# Learned estimates of DFT results for known or invented materials

intermetallic Sr₃IrCu₂ (P-3m1), (0001) surface by ML-DFT-r2SCAN → work function 2.53 eV
calcium scandium oxide Ca₅Sc₂O₈ (C2/m), (30-1) surface by ML-DFT-r2SCAN → adsorption energy of CH3 by r2SCAN 1.57 eV
lutetium tungsten oxide Lu₂WO₆ (P2/c), H_{O}, under the most favorable growth conditions for the defect by ML-r2SCAN with HSE06 band edges (remark: further charges may be stable) → formation energy with Fermi level in mid gap -0.05 eV
amorphous SiO₂/HfO₂ with a mixed-oxide dipole layer (50% B, 50% Li) by ML-DFT-r2SCAN (remark: a learned potential made the glass; this method failed a lab check; the HfO2 is largely crystalline) → threshold shift -0.714 V